README: all listed values are machine-learned estimates of what the stated method would give and should not be cited as calculations or measurements. Some random noise has been added.

With ML-r2SCAN, the segregation energy (energy change on moving the dopant from inside the semiconductor to its most stable interface site) for the As_Si substitutional defect placed at the Gd-on-Si(001) interface (remark: an idealized interface) is -2.56 eV.
If you need the segregation energy per dopant atom for an interface between LaGe and Ge(110) containing N substituting for Ge (remark: an idealized interface), ML-r2SCAN gives -4.1 eV.
Checked the ML-r2SCAN solute segregation energy (energy with the dopant at its preferred interface site less that with it in the semiconductor) for the HfNi2Si2 (relaxed from COD 1539240)/Si(111) interface with Al on a host lattice site (remark: an idealized interface) and got about -0.95 eV.
Next is H at an interstitial site at the interface of Y2In on Si(111) (remark: an idealized interface), where ML-r2SCAN puts the segregation energy (final minus initial energy as the dopant leaves the semiconductor interior for the best interface site) at about -1.4 eV.
Note on a single C interstitial at the junction of Hf and SiGe(001) (remark: an idealized interface): segregation energy (dopant energy at the best interface site minus that inside the semiconductor) with ML-r2SCAN is -2.6 eV.
We consider substitutional Sb at the interface of Si(110) with an overlayer of YB12 (remark: an idealized interface), for which the ML-r2SCAN segregation energy is -0.58 eV.
The value we adopt for the ML-r2SCAN segregation energy (minimum dopant energy over interface sites minus its energy within the semiconductor) of NiGe on Ge(001) with the Cu_i defect at the interface (remark: an idealized interface) is -1.5 eV.
Question: For VN on Si(110) with substitutional N at the interface (remark: an idealized interface), what is the bulk-to-interface segregation energy in ML-r2SCAN? Answer: -2.1 eV.
For the Au_i defect where V2C meets Si(001) (remark: an idealized interface), the segregation energy (final minus initial energy as the dopant leaves the semiconductor interior for the best interface site) expected from ML-r2SCAN is -2.5 eV.
